I4/mmm TiAl3(001) on P63/mmc LiO(10-10)
functional: ML-r2SCAN+rVV10 with HSE06 band edges
remark: this method failed a lab check
electron barrier: 1.99 eV